Q: What does ML-PBEsol give for monoclinic CaLaRh2Sc4 [P2_1/m]?
A: The modulus of rigidity (G) is 19.4 GPa.

Task: estimate the ML-r²SCAN result for orthorhombic ErOs2B2 [Fddd].
Answer: modulus of rigidity (G) 61 GPa

Q: What does ML-r²SCAN+rVV10 give for orthorhombic CaLaCoN2 [Pnma]?
A: The modulus of rigidity (G) is 52 GPa.

Task: estimate the ML-r²SCAN result for Ti4AlSiN2 [P-6m2].
Answer: modulus of rigidity (G) 126 GPa

Q: What does ML-r²SCAN give for rhombohedral LaTi5NiTe5As3 [R-3]?
A: The modulus of rigidity (G) is 41.0 GPa.

Task: estimate the ML-r²SCAN+U+rVV10 result for triclinic Ni9O10 [P-1].
Answer: modulus of rigidity (G) 98 GPa

Task: estimate the ML-r²SCAN+U result for Y2FeTaO7 [Cm].
Answer: modulus of rigidity (G) 80 GPa

Task: estimate the ML-r²SCAN result for cubic TiFeNiMg [F-43m].
Answer: modulus of rigidity (G) 64 GPa

Task: estimate the ML-r²SCAN result for tetragonal NaZnPO4 [I-4].
Answer: modulus of rigidity (G) 19.1 GPa

Task: estimate the ML-r²SCAN result for Ru2GeSb [Pmc21].
Answer: modulus of rigidity (G) 85 GPa

Task: estimate the ML-r²SCAN result for monoclinic La2Hf3Nb2N7 [Pm].
Answer: modulus of rigidity (G) 132 GPa

Task: estimate the ML-r²SCAN result for orthorhombic Hf3NiPt2 [Cmcm].
Answer: modulus of rigidity (G) 54 GPa